Properties predicted by machine learning

Compound  Symmetry  Method  Permittivity at 633 nm (ε1)
HfNbMo<sub>2</sub>  Fm-3m  ML-DFT-r2SCAN  -4.7
La<sub>3</sub>Rh<sub>4</sub>P<sub>4</sub>  Immm  ML-DFT-r2SCAN  6.0
Zr<sub>9</sub>C<sub>7</sub>N<sub>2</sub>  P-31m  ML-DFT-r2SCAN  5.4
Sr<sub>2</sub>CuAu<sub>3</sub>Ru<sub>4</sub>  P-4m2  ML-DFT-r2SCAN  -4.2